Estimates from a network trained on simulations for real and hypothetical materials:

| formula | symmetry | method | remark | result |
|---|---|---|---|---|
| TlPr2C2 | C2/m | ML-r2SCAN | - | electrical resistivity at 300 K 41.5 μΩ cm |
| P63/mmc ZrNi3(10-10) on Pnma Bi2S3(100) | - | ML-r²SCAN+rVV10 with HSE06 band edges | this method failed a lab check | n-type SBH 0.06 eV |